formula  space group  system  theory  remark  result
Yb(SeO$_4$)F  P$\bar{1}$  -  ML-r²SCAN+U and HSE06  -  integrated IR intensity (strongest peak) 724 km/mol
K$_7$PaRe$_2$O$_{14}$  P$\bar{4}$m2  -  ML-r²SCAN shifted to the HSE06 gap  -  direct absorption coefficient at 589 nm 0.0 per μm
NaF  Pbcm  -  ML-HSE06  -  normal-incidence reflectivity from ε$_∞$ 0.0261
PdSbS  P2$_1$3  -  ML-r²SCAN  -  elastic tensor component C$_{11}$ 154 GPa
Rb$_2$NiCo$_2$S$_4$  Fmmm  -  ML-HSE06  -  predicted energy gap including spin-orbit interaction 2.17 eV
Y4Al2GaSiRu3  R-3m  -  ML-r²SCAN  -  product of resistivity and electron mean free path along the most favourable axis 17.3 ×10⁻¹⁶ Ω m²
CaLaZn(PO$_4$)F$_4$  C2  -  ML-r²SCAN  -  electron DOS effective mass 5.5 m₀
Ba$_{10}$Ca$_3$CO$_{15}$  P2$_1$/m  temp. 300 K  ML-r²SCAN  -  median phonon mean free path for heat conduction 4.7 nm
KNaTiO3  Cmcm  -  ML-r²SCAN  -  m$_{dh}$* 5.8 m₀
Mg$_4$Nb$_2$O$_9$(0001)/hafnium disulfide (0001)  -  -  ML-r²SCAN+rVV10  -  interface dipole potential 0.00 eV
LaNiSb  F$\bar{4}$3m  v$_\text{Ni}$ (q = 0) defect, Ni-rich growth conditions  ML-r²SCAN  -  net magnetic moment change Δμ 0.02 μB
SrAl$_2$Sb$_2$O$_7$  R32  N$_\text{O}$ defect, under the most favorable growth conditions for the defect  ML-r²SCAN with HSE06 band edges  further charges may be stable  E$_f$(q = -1, E$_F$ = E$_{VBM}$) 5.58 eV
LaGdSbPbO  P4/mmm  -  ML-r²SCAN+rVV10  -  lowest unscreened intraband plasma energy over electric-field directions 1.19 eV
SrZn$_3$Cu$_6$Sn$_4$Te$_3$S$_{12}$  P2$_1$  -  ML-r²SCAN  -  predicted min. direct gap 0.61 eV
Au2Mg6PtIr  Fm-3m  -  ML-r²SCAN  -  electrical resistivity times electron MFP 14.6 ×10⁻¹⁶ Ω m²
Zr$_4$Al$_4$RuPt$_4$Rh$_3$  I$\bar{4}$m2  -  ML-r²SCAN  -  imaginary relative permittivity (2nk) at 633 nm 19.3
Na(H$_3$VO$_4$)(HSeO$_4$)  P2$_1$  -  ML-r²SCAN+rVV10 and r²SCAN  -  largest longitudinal piezoelectric voltage constant 145 mV m/N
Y$_2$IrZn  P2$_1$/m  -  ML-r²SCAN  -  ratio of absorption cross-section to particle volume for a small sphere suspended in water at wavelengths of 400 to 700 nm 19.6 μm²/μm³
indium(110)/Co$_2$FeGa(100), coincidence cell 4  -  -  ML-r²SCAN+rVV10  -  shortest distance across the interface 2.60 Å
K4Y3DySe8  R-3m  -  ML-r²SCAN+rVV10  -  effective mass of electrons in the (001) plane 0.53 m₀
Ta$_4$Ge$_3$TeO$_{18}$  P$\bar{1}$  -  ML-r²SCAN+rVV10  -  vibrational zero-point energy 72.6 meV atom⁻¹
KDy(SeO3)2  Pnma  -  ML-r²SCAN shifted to the HSE06 gap  -  theoretical maximum power conversion efficiency of a 0.5 μm thick solar cell from direct absorption 0.0 %
Ca$_2$Y$_3$Al$_4$Ir$_4$Pt  Cm  -  ML-r²SCAN  -  ħω_p,min 2.28 eV
Al$_2$VGa$_5$  I4/mmm  -  ML-r²SCAN  -  ratio of absorption cross-section to particle volume for a small sphere suspended in water at wavelengths of 400 to 700 nm 7.57 μm²/μm³